These calculated values have been blurred a little, so none is exact.

For V_Mo-mediated Cu_Mo diffusion in Mo (No. 229, bcc), the diffusion activation energy at the approximate r²SCAN level of theory is about 4.56 eV.
Going by approximate r²SCAN, the diffusion activation energy for V_Au-mediated Mg_Au diffusion in Au (No. 225, fcc) should be 0.65 eV.
The approximate r²SCAN data give the diffusion activation energy for V_Ag-mediated Al_Ag diffusion in Ag (No. 225, fcc) as 1.5 eV.
The diffusion activation energy that approximate r²SCAN assigns to vacancy-mediated vanadium diffusion on the rhodium sublattice in Rh (No. 225, fcc) is 3.3 eV.
For a system consisting of V_Ti-mediated Cr_Ti diffusion in Ti (No. 194, hcp), the approximate r²SCAN diffusion activation energy is about 3.14 eV.
Method: approximate r²SCAN; property: diffusion activation energy; structure: V_Nb-mediated Ga_Nb diffusion in Nb (No. 229, bcc); value: about 2.89 eV.
As for V_Ir-mediated Cu_Ir diffusion in Ir (No. 225, fcc), the diffusion activation energy with approximate r²SCAN comes out at about 3.5 eV.
The approximate r²SCAN result for the diffusion activation energy of V_Pt-mediated Zn_Pt diffusion in Pt (No. 225, fcc) is about 1.76 eV.
Approximate r²SCAN | V_Ir-mediated Si_Ir diffusion in Ir (No. 225, fcc) | diffusion activation energy | about 3.22 eV
